orthorhombic MnLa2C2 (No. 62); ML-DFT-r2SCAN; estimated band-gap energy: 0.00 eV
cubic UZnBa2O6 (No. 225); ML-r²SCAN+U; estimated band-gap energy: 2.29 eV
tetragonal AlIr5Mg2B2 (No. 127); ML-DFT-r2SCAN; estimated band-gap energy: 0.00 eV
ZrTaIr2SnSb (P-4m2); ML-DFT-r2SCAN; estimated band-gap energy: 1.07 eV